# Properties predicted by machine learning for possibly hypothetical materials (not simulated directly)

Al and Ge on each other's sites in Zr2Al2CoGe6 in I4/mcm (charge: 0) was studied in ML-r2SCAN meta-GGA, where its close anti-site pair energy equals 0.58 eV.
Within ML-r2SCAN meta-GGA, the (21-34) surface of Ti6AlRu7 in R-3 is found to have a WF of 3.89 eV.
Within ML-HSE06 hybrid DFT, a F dopant on a Te site (F_Te) in cubic strontium telluride (SrTe) in Fm-3m, #225 (remark: further charges may be stable) is found to have a (0/1+) charge transition level above the VBM of 2.34 eV.
K3In6Cu2AgSe12 in P-3m1 was studied in ML-HSE06 hybrid DFT, where its estimated energy band gap equals 0.58 eV.
Within ML-HSE06 hybrid DFT, monoclinic Li₂AgZrCl₈ in C2/m, #12 is found to have an estimated energy band gap of 1.47 eV.
Within ML-r2SCAN meta-GGA, cubic Sc₄BiMo₂O₁₂ in P4₃32, #212 is found to have an estimated energy band gap of 0.40 eV.
the Ni (111)/TaN-terminated Ta₂N (11−21) (ε-Fe2N structure) interface was studied in ML-r2SCAN+rVV10 (remark: this method failed a lab check), where its interfacial work of separation equals 4.44 J/m2.
Within ML-r2SCAN meta-GGA, the (121) orthorhombic RbSrBi surface in Pnma, #62 (from the bulk band edges) is found to have an ionization potential of 3.13 eV.
Within ML-r2SCAN with HSE06 band edges, a Mo₃S₄ contact on c-BN (001) (remark: this method failed a lab check) is found to have a Schottky barrier height for electrons of 3.54 eV.
Within ML-r2SCAN meta-GGA, MoTa on amorphous Al2O3 with 2 O/nm² between them (remark: a learned potential made the glass; this method failed a lab check) is found to have a Φm,eff of 4.07 eV.
a Nb₃Pt contact on BP (001) was studied in ML-r2SCAN meta-GGA, where its energy per unit interface area equals 1.31 J/m2.
Within ML-r2SCAN meta-GGA, the interface between Rh₃Zn and a-ZrO₂ (remark: a learned potential made the glass; this method failed a lab check) is found to have a Φm,eff of 4.54 eV.
monoclinic Zn₂P₂S₇ in C2/m, #12 was studied in ML-r2SCAN meta-GGA (remark: without LO-TO splitting), where its highest-frequency Γ mode without LO–TO splitting equals 627 cm-1.
Within ML-r2SCAN meta-GGA, the (041) surface plane of monoclinic tristrontium aluminate (Sr₃Al₂O₆) in Cm, #8 (from the bulk band edges) is found to have an ionization potential of 4.82 eV.
Within ML-r2SCAN meta-GGA, tetragonal AgPd₃ in P4/mmm, #123 is found to have an estimated energy band gap of 0.00 eV.
the (103) tetragonal LiSn₂As₃ surface in I4/mmm, #139 was studied in ML-RPBE, where its surface energy per unit area equals 0.26 J/m2.
Within ML-r2SCAN+rVV10, Pn-3m Cu2O(110) on Pnnm NiSb2(101) (remark: this method failed a lab check) is found to have an interfacial work of separation of 1.33 J/m2.
Within ML-r2SCAN+rVV10 with HSE06 band edges, the cubic CeO₂ (110)/cubic RbH (100) interface is found to have a VBM of CeO₂ relative to RbH of -1.22 eV.
the Ir (111)/VC (001) (rock salt structure) interface was studied in ML-r2SCAN+rVV10 (remark: this method failed a lab check), where its interfacial work of separation equals 3.33 J/m2.
the Cu₃Au (111)/SrHfO₃ (001) (orthorhombic perovskite structure) interface was studied in ML-r2SCAN+rVV10 with HSE06 band edges, where its Schottky barrier height for electrons equals 2.31 eV.
Within ML-r2SCAN meta-GGA, monoclinic Ca₃Pd₂Sn₃ in C2/m, #12 is found to have a B0 of 55 GPa.
Within ML-r2SCAN meta-GGA, an isolated Cu solute atom in silver (Ag) is found to have a solution energy relative to the elemental solute of 0.42 eV.
Within ML-r2SCAN+rVV10, orthorhombic Sn₃O₂Br₂ in Cmcm, #63 is found to have a modulus of rigidity (G) of 13.9 GPa.
A Zr dopant on a La site (Zr_La) in monoclinic SrLaMgTaO₆ in Pc, #7 (in the growth regime where the defect forms most readily) was studied in ML-r2SCAN with HSE06 band edges (remark: further charges may be stable), where its formation energy for EF in the middle of the band gap equals 0.19 eV.